A fitted model's guesses for real and hypothetical materials (not calculations).

Formula, Method, Remark, Work of interfacial separation per unit area [J m-2]
AgMg(110) coating on V-terminated cubic perovskite-type SrVO3(001), ML-r²SCAN+rVV10, this method failed a lab check, 1.58
Pt(001) on BaO-ended BaZrO3(001) (cubic perovskite structure), ML-r²SCAN+rVV10, this method failed a lab check, 1.32
Pt(001) on Mo-ended SrMoO3(001) (cubic perovskite structure), ML-r²SCAN+rVV10, this method failed a lab check, 2.65
cadmium(0001) coating on rutile-type osmium dioxide (110), ML-r²SCAN+rVV10, this method failed a lab check, 1.55
lead(111) coating on scheelite-type YLF(112), ML-r²SCAN+rVV10, this method failed a lab check, 0.26
titanium nitride (001) coating on V-terminated aluminium diboride-type vanadium diboride (0001), ML-r²SCAN+rVV10, this method failed a lab check, 3.24
CuPd(110) on MgAl2O4(001) (spinel structure), ML-r²SCAN+rVV10, this method failed a lab check, 0.95
rhodium(111) coating on FeB-type zirconium monosilicide (210), ML-r²SCAN+rVV10, this method failed a lab check, 4.61